{"compound": "lithium tungsten nitride (Li3W2N5)", "space_group": "Cmc2_1, No. 36", "method": "ML-HSE06", "estimated band gap [eV]": 3.06}
{"compound": "C22H12Cl2", "space_group": "R3m", "method": "ML-HSE06", "estimated band gap [eV]": 2.01}
{"compound": "AgIn5Se5S3", "space_group": "P-43m", "method": "ML-HSE06", "estimated band gap [eV]": 1.07}
{"compound": "potassium cadmium oxide (K2CdO2)", "space_group": "C2/c, No. 15", "method": "ML-G0W0 with spin-orbit coupling", "estimated band gap [eV]": 3.27}
{"compound": "LaSr2Sb3O11", "space_group": "Pn-3, No. 201", "method": "ML-HSE06", "estimated band gap [eV]": 3.51}
{"compound": "AsTe2", "space_group": "C2/m", "method": "ML-HSE06", "estimated band gap [eV]": 0.22}
{"compound": "Ga4Be14Li3Si2B3N20", "space_group": "I-4, No. 82", "method": "ML-HSE06", "estimated band gap [eV]": 4.91}
{"compound": "NiZn7Mg6Te7Se7", "space_group": "R3, No. 146", "method": "ML-GW (G0W0 from r²SCAN)", "estimated band gap [eV]": 1.65}
{"compound": "sodium ytterbium tungsten oxide (Na5YbW4O16)", "space_group": "C2/c, No. 15", "method": "ML-HSE06", "estimated band gap [eV]": 4.81}
{"compound": "C11H12N2O9", "space_group": "P-1, No. 2", "method": "ML-HSE06", "estimated band gap [eV]": 3.66}
{"compound": "LiMgAlB26C6N20", "space_group": "P312", "method": "ML-HSE06", "estimated band gap [eV]": 2.01}
{"compound": "V2Fe2PbO8F2", "space_group": "C2/m, No. 12", "method": "ML-HSE06", "estimated band gap [eV]": 3.34}
{"compound": "Y13Si7O22", "space_group": "Pm-3m, No. 221", "method": "ML-HSE06", "estimated band gap [eV]": 0.00}
{"compound": "GaLi3SiO5", "space_group": "Pna2_1, No. 33", "method": "ML-evGW0", "estimated band gap [eV]": 7.97}
{"compound": "tin niobium oxide (Sn2Nb2O7)", "space_group": "Fd-3m, No. 227", "method": "ML-HSE06", "estimated band gap [eV]": 1.46}
{"compound": "Ca2S3", "space_group": "I41md", "method": "ML-HSEsol", "estimated band gap [eV]": 2.34}